Surrogate-model predictions

{"compound": "zinc-blende BAs", "system": "Mg_B-Ta_B pair", "method": "ML-estimated HSE06", "binding energy, neutral complex from neutral partners [eV]": 1.77}
{"compound": "α-quartz SiO2", "system": "1NN complex of a single Y atom replacing Si with Al on the Si sublattice", "method": "ML-estimated HSE06", "binding energy (positive if they attract) (Al_Si(0) + Y_Si(+1) → Al_Si–Y_Si(+1)) [eV]": 1.38}
{"compound": "InGaZnO4", "space_group": "P2/m", "system": "Ag on Zn's site next to Ti on Ga's site, an ordered alloy", "method": "surrogate HSE06", "binding energy (attraction positive) for Ag_Zn(-1) + Ti_Ga(+1) → Ag_Zn–Ti_Ga(0) [eV]": 0.48}
{"compound": "bromellite (BeO)", "system": "complex of germanium replacing a beryllium atom and tungsten in place of one beryllium atom", "method": "surrogate HSE06", "fixed-charge binding energy (q = +4) [eV]": -2.58}
{"compound": "β-Ga2O3", "space_group": "C2/m", "system": "B_Ga-Fe_Ga pair", "method": "ML-estimated HSE06", "Fermi-level-dependent binding energy at mid-gap [eV]": 0.08}
{"compound": "bulk hexagonal BN", "system": "beryllium at a boron site paired with chlorine at a nitrogen site", "method": "surrogate HSE06", "binding energy associated with Be_B(-1) + Cl_N(+2) → Be_B–Cl_N(+1) [eV]": 3.29}
{"compound": "baddeleyite-type HfO2", "system": "N_O-Sn_Hf pair", "method": "surrogate HSE06", "association energy for N_O(+3) + Sn_Hf(0) → N_O–Sn_Hf(+3) [eV]": 0.59}
{"compound": "diamond cubic Si", "space_group": "Fd-3m", "system": "extra Fe atom between lattice sites paired with a single Mn interstitial at nearest-neighbour distance", "method": "surrogate HSE06", "binding energy when E_F lies at mid-gap [eV]": 0.46}
{"compound": "zinc-blende SiGe", "space_group": "F-43m", "system": "empty Si lattice site and Bi occupying one Ge site on neighbouring sites, an ordered alloy", "method": "ML-predicted HSE06", "charge-conserving binding energy for Bi_Ge(+1) + v_Si(0) → Bi_Ge–v_Si(+1) [eV]": 0.97}
{"compound": "HfZrO4", "space_group": "Pc", "system": "extra, interstitial Cu atom beside a Cr interstitial, an ordered alloy", "method": "surrogate HSE06", "energy released by the reaction Cr_i(-1) + Cu_i(+1) → Cr_i–Cu_i(0) [eV]": 0.76}
{"compound": "monoclinic ZrO2", "system": "Ta on Zr's site next to W on Zr's site", "method": "ML-estimated HSE06", "binding energy for Ta_Zr(0) + W_Zr(0) → Ta_Zr–W_Zr(0) [eV]": 0.14}
{"compound": "zinc-blende ZnSe", "space_group": "F-43m", "system": "nearest-neighbour pair of one Li atom in place of a host Zn atom and a single B atom replacing Zn", "method": "ML-estimated HSE06", "pair binding energy (B_Zn(+1) + Li_Zn(-1) → B_Zn–Li_Zn(0)) [eV]": 0.52}
{"compound": "diamond", "system": "In on the C sublattice and one F atom in an interstitial position side by side", "method": "ML-HSE06", "energy gain upon In_C(-1) + F_i(-1) → In_C–F_i(-2) [eV]": -0.87}
{"compound": "rutile SnO2", "space_group": "P42/mnm", "system": "Ca substituting for Sn next to Y substituting for Sn", "method": "surrogate HSE06", "fixed-charge binding energy (q = 0) [eV]": 1.28}
{"compound": "cubic Y2O3", "space_group": "Ia-3", "system": "interstitial H next to interstitial N", "method": "surrogate HSE06", "complex binding energy for total charge +4 [eV]": -0.64}
{"compound": "wurtzite GaN", "system": "In_Ga-Ta_Ga pair", "method": "estimated HSE06", "equilibrium binding energy at the valence band's top [eV]": 0.07}
{"compound": "wurtzite ZnO", "system": "Cd occupying one Zn site paired with substitutional Se on the O site at nearest-neighbour distance", "method": "surrogate HSE06", "complex binding energy for total charge 0 [eV]": -0.03}
{"compound": "α-Al2O3", "space_group": "R-3c", "system": "extra H atom between lattice sites next to Sn occupying one Al site", "method": "surrogate HSE06", "pair binding energy at total charge -2 [eV]": 0.3}
{"compound": "zinc-blende CdTe", "system": "As_Te-P_Te complex", "method": "estimated HSE06", "binding energy associated with As_Te(-1) + P_Te(-1) → As_Te–P_Te(-2) [eV]": -0.16}
{"compound": "germanium", "system": "S replacing a Ge atom beside Pt substituting for Ge", "method": "ML-predicted HSE06", "energy gain upon Pt_Ge(-1) + S_Ge(+1) → Pt_Ge–S_Ge(0) [eV]": 1.5}
{"compound": "hafnon (HfSiO4)", "system": "Fe_Hf-Ta_Hf complex", "method": "ML-predicted HSE06", "complex binding energy with E_F at the valence band's top [eV]": -0.68}
{"compound": "3C-SiC", "system": "complex of a single N atom replacing C and the Bi-on-Si substitution at nearest-neighbour separation", "method": "ML-estimated HSE06", "binding energy for E_F pinned at the valence band's top [eV]": -0.6}
{"compound": "B1 MgO", "system": "complex of substitutional strontium on the magnesium sublattice and a missing oxygen atom", "method": "ML-estimated HSE06", "binding energy for all-neutral constituents [eV]": 0.45}
{"compound": "3C-GaP", "system": "O atom occupying a P site paired with Si substituting for P", "method": "surrogate HSE06", "binding energy for E_F pinned at the valence band's top [eV]": 0.54}
{"compound": "Cu2O", "space_group": "Pn-3m", "system": "nearest-neighbor pair of a Be atom occupying a Cu site and As substituting for O", "method": "ML-estimated HSE06", "binding energy, neutral complex from neutral partners [eV]": 2.17}
{"compound": "2H-WSe2", "space_group": "P63/mmc", "system": "interstitial Cr next to interstitial Li", "method": "ML-estimated HSE06", "charge-neutral pair binding energy [eV]": 0.57}
{"compound": "wurtzite AlN", "system": "P at a site normally held by N as a nearest neighbour of one In atom in place of a host Al atom", "method": "ML-estimated HSE06", "energy released by the reaction In_Al(0) + P_N(0) → In_Al–P_N(0) [eV]": -0.05}
{"compound": "2H-MoS2", "system": "N on S's site next to Na on Mo's site", "method": "surrogate HSE06", "complex binding energy with E_F at mid-gap [eV]": 0.3}